None of the values below was calculated or measured; each is a machine-learned estimate of what the named method would yield. Some random noise has been added.

Modelling C occupying one Si site at the buried interface of Zr5Ge3 (Mn5Si3 type)-covered SiGe(001) (remark: an idealized interface) with ML-predicted r2SCAN, one finds that the dopant segregation energy (positive if the dopant prefers the semiconductor interior to every interface site) is -1.95 eV.
With the ML-predicted r2SCAN functional, the dopant segregation energy for Mg on the Ge sublattice located at the Ge(001)/Ag boundary (remark: an idealized interface) works out to -1.6 eV.
Density functional theory with ML-predicted r2SCAN puts the segregation energy for the LaGe/Si(001) interface with C substituting for Si (remark: an idealized interface) at about -0.29 eV.
ML-predicted r2SCAN predicts the segregation energy (minimum dopant energy over interface sites minus its energy within the semiconductor) for In at a site normally held by Si at an interface site in the amorphous La2O3/Si(001) stack (remark: an idealized interface; a learned potential made the glass) to be -0.57 eV.
The minimum segregation energy (interface minus semiconductor interior, at the most favourable site) obtained with ML-predicted r2SCAN for an extra Ru atom between lattice sites at the SiGe(110) face beneath a layer of Pb (fcc) (remark: an idealized interface) is -1.9 eV.
For an extra Ru atom between lattice sites at the junction of Hf5Si3 (Mn5Si3 type) and Si(111) (remark: an idealized interface), ML-predicted r2SCAN gives the solute segregation energy (energy with the dopant at its preferred interface site less that with it in the semiconductor) as about -3.0 eV.
Next is Na at an interstitial site at the interface between Hf5Ge3 and SiGe(001) (remark: an idealized interface), where ML-predicted r2SCAN puts the interfacial segregation energy (energy at the preferred interface site, taking the semiconductor interior as zero) at -0.8 eV.
At the ML-predicted r2SCAN level, the energy of segregation (dopant at the optimal interface site minus dopant in the semiconductor) for an interface between RhO2 and SiGe(001) containing an extra Ni atom between lattice sites (remark: an idealized interface) is -1.5 eV.
